| Formula | Symmetry | Case | Functional | Result |
|---|---|---|---|---|
| La3Y3Si4 | Amm2 | (010) surface | ML-BEEF-vdW, on RPBE's structures | ΔE_ads of H* (DFT, BEEF-vdW) -0.9 eV |
| orthorhombic DyY2InTe5(010) surface | Pccm | - | ML-RPBE | E_ad of O using RPBE -0.1 eV |